At the ML-r2SCAN+rVV10 level, In₂MgBa₂Sb₄ [C2/m, #12] shows a cohesive energy E_c including the spin-orbit interaction of 3.2 eV atom⁻¹.

At the ML-DFT (r2SCAN) level, Cd₂Ag₃Ba₃ [Cmcm, #63] shows an interband ε_2 at 5 eV of 3.2.

At the ML-DFT (r2SCAN) level, ZnTm₂BaO₅ [Pnma, #62] shows a phonon cutoff frequency of 626 cm⁻¹.

According to ML-DFT (r2SCAN), orthorhombic SnCa₂ (temperature: 300 K) has a frequency at which the normalised accumulated lattice thermal conductivity reaches 50% of 40 cm⁻¹.